These calculated values have been blurred a little, so none is exact.

Going by approximate HSE06, the energy barrier for three-dimensional migration for H migration by the interstitial mechanism in Y2O3 (Ia-3, bixbyite, charge -1) (remark: The lowest form's or the saddle's largest moves, in the smaller cell and then in HSE06, add up to over 0.8 Å, so HSE06's value is less sure) should be about 1.4 eV.
The table lists the approximate r2SCAN energy barrier for three-dimensional migration for O migration by the interstitial mechanism in Si (Fd-3m, diamond-cubic, charge 0) (remark: At the highest saddle the closed shell isn't the lowest electronic state) as 2.32 eV.
As for Ni migration by the vacancy mechanism in MgO (Fm-3m, rock-salt, on Mg's site, paired with a vacancy of Mg, charge -2, unpaired electrons: 2), the energy barrier for three-dimensional migration with approximate r2SCAN comes out at about 2.3 eV.
The energy barrier for three-dimensional migration obtained with approximate r2SCAN for oxygen interstitial migration in Ir is 2.4 eV.
The entry for silicon interstitial migration in bulk 2H-WSe₂ (P6₃/mmc, q=0) records the approximate HSE06 energy barrier for migration within the (0 0 1) plane as 1.9 eV.
The migration energy barrier along the [0 1 0] direction for nickel interstitial migration in β-Ga₂O₃ (C2/m, q=+2, unpaired electrons: 2), according to approximate HSE06, is about 0.8 eV.
If approximate HSE06 is used for In migration by the vacancy mechanism in BeO (P63mc, wurtzite, on Be's site, paired with a vacancy of Be, charge -1), the resulting energy barrier for migration within the (0 0 1) plane is 2.5 eV.
The approximate r2SCAN data give the migration energy barrier along the [0 0 1] direction for magnesium interstitial migration in β-Si₃N₄ (P6₃/m, q=+2) as 0.26 eV.
Result for Mn migration by the interstitial mechanism in Sc2O3 (Ia-3, bixbyite, charge +3, unpaired electrons: 4), approximate HSE06 level, energy barrier for three-dimensional migration: about 0.83 eV.
As for migration of the Y(B)–V(B) pair in zinc-blende BAs (F-43m, q=-3) (remark: In r2SCAN the search met a form with two or more host atoms on other elements' sites, 1.8 eV under the path's top), the energy barrier for three-dimensional migration with approximate r2SCAN comes out at 3.1 eV.
Our approximate HSE06 estimate of the energy barrier for three-dimensional migration for migration of the Si(Al)–V(Al) pair in AlAs (q=-2) is about 2.50 eV.
Method: approximate r2SCAN; property: energy barrier for three-dimensional migration; structure: platinum interstitial migration in GaSb (q=0); value: 0.54 eV.
Result for N migration by the interstitial mechanism in SiO2 (P3221, α-quartz, charge -3) (remark: r2SCAN's barrier changed by +0.39 eV from the smaller supercell to the larger, so it may not be converged in the cell's size; In r2SCAN another form that isn't compact lies up to 0.2 eV below the one that the barrier counts from; The lowest form's or the saddle's largest moves, in the smaller cell and then in HSE06, add up to over 0.8 Å, so HSE06's value is less sure), approximate r2SCAN level, energy barrier for three-dimensional migration: about 1.49 eV.
Within the approximate r2SCAN approximation, the energy barrier for three-dimensional migration for migration of the Ru(Mo)–V(Mo) pair in Mo takes the value 1.76 eV.
Result for iron interstitial migration in rhombohedral LaAlO₃ (R-3c, q=+3, unpaired electrons: 3), approximate HSE06 level, migration energy barrier along the [1 2 -1] direction: 2.05 eV.
Question: For Sn migration by the interstitial mechanism in GaP (F-43m, zinc-blende, charge 0), what is the energy barrier for three-dimensional migration in approximate HSE06? Answer: 1.5 eV.
Estimated energy barrier for three-dimensional migration for migration of the Pt(Ag)–V(Ag) pair in Ag (approximate r2SCAN): about 1.39 eV.
